1. Co3Zr glass: ML-r²SCAN (remark: a learned potential made the glass; the modulus is about 15% above a fully relaxed glass's) tensile modulus 129 GPa
2. amorphous Ge35Si8Se57: ML-r²SCAN+rVV10 (remark: a learned potential made the glass) tensile modulus 23 GPa
3. amorphous Si0.875N0.125:H (20 at.% H, density 2.355 g/cm³): ML-r²SCAN+rVV10 (remark: a learned potential made the glass) tensile modulus 109 GPa
4. amorphous Si52Ni48 oxynitride with 39% N: ML-r²SCAN+rVV10 (remark: a learned potential made the glass) tensile modulus 120 GPa
5. amorphous Ge-Te-S (29 at.% Te and 29 at.% S, balance Ge): ML-r²SCAN+rVV10 (remark: a learned potential made the glass) tensile modulus 26 GPa
6. amorphous Ge-Nb-O (cation ratio Ge:Nb = 77:23): ML-r²SCAN+rVV10 (remark: a learned potential made the glass) tensile modulus 47 GPa
7. amorphous Se-Nb-Sb (10 at.% Nb and 9 at.% Sb, balance Se): ML-r²SCAN+rVV10 (remark: a learned potential made the glass) tensile modulus 17 GPa
8. amorphous Ge-Te-Sb (31 at.% Te and 25 at.% Sb, balance Ge): ML-r²SCAN+rVV10 (remark: a learned potential made the glass) tensile modulus 36 GPa
9. amorphous W76Ta17Li7 oxide: ML-r²SCAN+rVV10 (remark: a learned potential made the glass) tensile modulus 43 GPa
10. amorphous aluminum tin titanium oxide (Al0.45Sn0.3Ti0.25O1.775): ML-r²SCAN+rVV10 (remark: a learned potential made the glass) tensile modulus 142 GPa
11. amorphous strontium tellurium oxide (Sr0.68Te0.32O1.32): ML-r²SCAN+rVV10 (remark: a learned potential made the glass) tensile modulus 45 GPa
12. Co-Si-Zr glass (18 at.% Si and 15 at.% Zr, balance Co): ML-r²SCAN (remark: a learned potential made the glass; the modulus is about 15% above a fully relaxed glass's) tensile modulus 157 GPa
13. amorphous hafnium aluminum silicon niobium oxide (Hf0.47Al0.22Si0.21Nb0.1O1.94): ML-r²SCAN+rVV10 (remark: a learned potential made the glass) tensile modulus 118 GPa
14. amorphous aluminum niobium hafnium tantalum oxide (Al0.48Nb0.26Hf0.19Ta0.07O1.925): ML-r²SCAN+rVV10 (remark: a learned potential made the glass) tensile modulus 125 GPa
15. Co-Zr-Hf glass (12 at.% Zr and 8 at.% Hf, balance Co): ML-r²SCAN (remark: a learned potential made the glass; the modulus is about 15% above a fully relaxed glass's) tensile modulus 139 GPa
16. amorphous Ta-B-Mg-O (cation ratio Ta:B:Mg = 76:20:4): ML-r²SCAN+rVV10 (remark: a learned potential made the glass) tensile modulus 85 GPa
17. amorphous C48Ti46N6 at 2.896 g/cm³: ML-r²SCAN+rVV10 (remark: a learned potential made the glass) tensile modulus 337 GPa
18. amorphous zinc silicon tin aluminum oxide (Zn0.43Si0.35Sn0.15Al0.07O1.535): ML-r²SCAN+rVV10 (remark: a learned potential made the glass) tensile modulus 90 GPa
19. Fe-B-Ta glass (21 at.% B and 13 at.% Ta, balance Fe): ML-r²SCAN (remark: a learned potential made the glass; the modulus is about 15% above a fully relaxed glass's) tensile modulus 179 GPa
20. amorphous Mo-Ba-N-C (32 at.% Ba, 10 at.% N and 9 at.% C, balance Mo, density 2.340 g/cm³): ML-r²SCAN+rVV10 (remark: a learned potential made the glass) tensile modulus 49 GPa
21. amorphous Ba42.5La7.5O42.5N7.5: ML-r²SCAN+rVV10 (remark: a learned potential made the glass) tensile modulus 38 GPa
22. amorphous La36Hf33Ta19Ti12 oxide: ML-r²SCAN+rVV10 (remark: a learned potential made the glass) tensile modulus 103 GPa
23. amorphous Ge29S25Zn25In21 oxide: ML-r²SCAN+rVV10 (remark: a learned potential made the glass) tensile modulus 66 GPa
24. amorphous Ge43Ti36Nb21 oxide: ML-r²SCAN+rVV10 (remark: a learned potential made the glass) tensile modulus 69 GPa
25. amorphous Sr33.4B15.7O38.7N12.2: ML-r²SCAN+rVV10 (remark: a learned potential made the glass) tensile modulus 51 GPa
26. amorphous tantalum zirconium silicon aluminum oxide (Ta0.66Zr0.18Si0.09Al0.07O2.295): ML-r²SCAN+rVV10 (remark: a learned potential made the glass) tensile modulus 95 GPa
27. amorphous niobium indium silicon oxide (Nb0.69In0.19Si0.12O2.25): ML-r²SCAN+rVV10 (remark: a learned potential made the glass) tensile modulus 71 GPa
28. amorphous Ga26.4Zr16.2O28.7N28.7: ML-r²SCAN+rVV10 (remark: a learned potential made the glass) tensile modulus 133 GPa
29. amorphous Al-Zr-O (cation ratio Al:Zr = 86:14): ML-r²SCAN+rVV10 (remark: a learned potential made the glass) tensile modulus 157 GPa
30. amorphous SiN0.562 (density 2.738 g/cm³): ML-r²SCAN+rVV10 (remark: a learned potential made the glass) tensile modulus 181 GPa
31. SnGaHfOx glass (Sn:Ga:Hf = 53:29:18): ML-r²SCAN+rVV10 (remark: a learned potential made the glass) tensile modulus 133 GPa
32. amorphous hafnium niobium tungsten oxide (Hf0.71Nb0.15W0.14O2.215): ML-r²SCAN+rVV10 (remark: a learned potential made the glass) tensile modulus 109 GPa